NRhAs (Pnma), (001) surface by ML-GGA-PBEsol => work function Φ 4.89 eV
Bi2VTe5 (P-1, #2), (-114) facet by ML-r²SCAN => work function Φ 4.81 eV
La3ScTi3Zn15 (Pmma, #51), (012) facet by ML-r²SCAN => work function Φ 3.64 eV
YbGe2Si (Pnma, #62), (211) facet by ML-r²SCAN => work function Φ 4.09 eV
MgTi2Ir3 (P-3m1, #164), (0001) facet by ML-r²SCAN => work function Φ 3.90 eV
Ir2SnSb (Pmmn, #59), (100) facet by ML-r²SCAN => work function Φ 4.75 eV
LiPd2Ga (I4/mmm, #139), (001) facet by ML-r²SCAN => work function Φ 3.49 eV
Mg35Se (P3m1, #156), (0001) facet by ML-r²SCAN => work function Φ 3.80 eV
CuCdZnSe3 (Cm, #8), (010) facet by ML-r²SCAN+rVV10 => work function Φ 5.70 eV
PrRuGaH2 (P63/mmc, #194), (11-24) facet by ML-r²SCAN => work function Φ 3.71 eV
Sc2MgP2 (P4/mbm, #127), (110) facet by ML-r²SCAN => work function Φ 3.27 eV
TmIrB2 (Pnma), (013) surface by ML-r²SCAN => work function Φ 3.94 eV
SrMg8Ag4Rh (R-3m, #166), (0001) facet by ML-r²SCAN => work function Φ 2.95 eV
Ga4Sn3Se (I4/mmm, #139), (105) facet by ML-r²SCAN+rVV10 => work function Φ 4.31 eV
SrCu2Ge2 (I4/mmm, #139), (102) facet by ML-r²SCAN => work function Φ 3.24 eV
KAu2 (Imma), (101) surface by ML-r²SCAN => work function Φ 2.80 eV
LiPtAl2 (Fm-3m, #225), (100) facet by ML-r²SCAN => work function Φ 3.47 eV
Ta8Sn3C6 (P-6m2, #187), (0001) facet by ML-r²SCAN+rVV10 => work function Φ 5.07 eV
YPt2Si (P63/mmc, #194), (10-16) facet by ML-r²SCAN => work function Φ 3.84 eV
CaAu5Cd (I-4m2, #119), (100) facet by ML-r²SCAN => work function Φ 4.23 eV
La3Al4ZnFe6Ni8 (R3m, #160), (0001) facet by ML-r²SCAN => work function Φ 2.83 eV
Mo5Be2B4 (Cmmm, #65), (201) facet by ML-r²SCAN => work function Φ 4.78 eV
FeNi9In2 (P4/mmm), (100) surface by ML-r²SCAN => work function Φ 4.43 eV
YNi4Rh2 (I4/mmm, #139), (103) facet by ML-r²SCAN => work function Φ 4.00 eV
Cu4AgIn3 (F-43m, #216), (111) facet by ML-r²SCAN => work function Φ 4.31 eV
Fe3B (Pnma), (101) surface by ML-r²SCAN => work function Φ 4.20 eV
Rb3Mg3Se2O2 (P4mm, #99), (101) facet by ML-r²SCAN => work function Φ 2.15 eV
Ga3Mg (P63/mmc), (10-11) surface by ML-r²SCAN => work function Φ 4.03 eV
Y2AlTe (R-3m, #166), (01-15) facet by ML-r²SCAN+rVV10 => work function Φ 3.54 eV
Si3IrSc (C2/m, #12), (100) facet by ML-r²SCAN => work function Φ 4.25 eV
PdAl (P63/mmc, #194), (0001) facet by ML-r²SCAN => work function Φ 4.26 eV
Er6Sc6Ti3Ir5Pt10 (Pmm2, #25), (010) facet by ML-r²SCAN => work function Φ 3.65 eV